Estimated by a model fitted to DFT

When a tetragonal TiH₂(101)/cubic Rh₂P(100) stack is calculated with ML-predicted r2SCAN+rVV10, the separation work is 4.29 J m-2. When a hexagonal GaS(0001)/orthorhombic KO(111) stack is calculated with ML-predicted r2SCAN+rVV10, the separation work is 0.26 J m-2. When a TaN(11-20) [P-62m]/tetragonal NdOCl(001) stack is calculated with ML-predicted r2SCAN+rVV10 (remark: this method failed a lab check: work of separation), the separation work is 0.39 J m-2. When a tetragonal InGaSb₂(001) [zincblende (100)]/tetragonal Cu₂CdSnTe₄(001) stack is calculated with ML-predicted r2SCAN+rVV10, the separation work is 0.74 J m-2. When Fm-3m CoSi2(111) on Fm-3m Al(111) is calculated with ML-predicted r2SCAN+rVV10, the separation work is 2.16 J m-2. We ran ML-predicted r2SCAN+rVV10 on an orthorhombic Mo₂C(101)/cubic Ag(100) stack and found that its separation work is 2.65 J m-2. When an orthorhombic CdUO₄(010)/cubic RbCaF₃(100) stack is calculated with ML-predicted r2SCAN+rVV10, the separation work is 0.59 J m-2. When an orthorhombic Nb₂C(201)/hexagonal WB₂(10-12) stack is calculated with ML-predicted r2SCAN+rVV10, the separation work is 5.15 J m-2. When a cubic Nb(111)/cubic K₂Pt(111) stack is calculated with ML-predicted r2SCAN+rVV10 (remark: this method failed a lab check: work of separation), the separation work is 2.13 J m-2. We ran ML-predicted r2SCAN+rVV10 on Fm-3m Pt(110) on Fd-3m PrPt2(110) and found that its separation work is 4.35 J m-2. We ran ML-predicted r2SCAN+rVV10 on an orthorhombic SrRuO₃(100)/cubic Co₂FeAl(110) stack and found that its separation work is 2.52 J m-2. When a cubic HoRh(110)/orthorhombic BaSiO₃(001) stack is calculated with ML-predicted r2SCAN+rVV10 (remark: this method failed a lab check: work of separation), the separation work is 1.26 J m-2. When a hexagonal Hf₅Ge₃(10-11)/cubic TiTc(111) stack is calculated with ML-predicted r2SCAN+rVV10, the separation work is 4.35 J m-2. We ran ML-predicted r2SCAN+rVV10 on P42/n Nb3Si(100) on C2/m Ta2Te3(20-1) and found that its separation work is 1.45 J m-2. When a tetragonal YSi₂(103)/tetragonal CoPt(001) stack is calculated with ML-predicted r2SCAN+rVV10, the separation work is 4.92 J m-2. We ran ML-predicted r2SCAN+rVV10 on an orthorhombic Cr₃C(010)/trigonal Ge₂As₂Te₅(0001) stack (remark: this method failed a lab check: work of separation) and found that its separation work is 2.63 J m-2. We ran ML-predicted r2SCAN+rVV10 on a cubic Bi₂Ru₂O₇(100)/cubic VIr₃(100) stack and found that its separation work is 2.77 J m-2. We ran ML-predicted r2SCAN+rVV10 on a hexagonal Hf(0001)/cubic Cu(100) stack and found that its separation work is 3.87 J m-2. When a cubic Pt(110)/trigonal Nd₂O₃(01-11) stack is calculated with ML-predicted r2SCAN+rVV10 (remark: this method failed a lab check: work of separation), the separation work is 1.87 J m-2. When an orthorhombic CsS(101)/orthorhombic ZnSiN₂(010) stack is calculated with ML-predicted r2SCAN+rVV10, the separation work is 0.43 J m-2. We ran ML-predicted r2SCAN+rVV10 on a tetragonal Mo₂B(001)/tetragonal ZnAl₂Se₄(100) stack (remark: this method failed a lab check: work of separation) and found that its separation work is 2.03 J m-2. When Pm-3n Nb3Ge(100) on P-1 Nb2Se9(001) is calculated with ML-predicted r2SCAN+rVV10 (remark: this method failed a lab check: work of separation), the separation work is 3.11 J m-2. When a hexagonal RhTe(10-10)/hexagonal TiSe(10-10) stack is calculated with ML-predicted r2SCAN+rVV10, the separation work is 0.46 J m-2. When Pmmn Ag3Sn(001) on P-3m1 Ba3MgNb2O9(0001) is calculated with ML-predicted r2SCAN+rVV10 (remark: this method failed a lab check: work of separation), the separation work is 1.01 J m-2.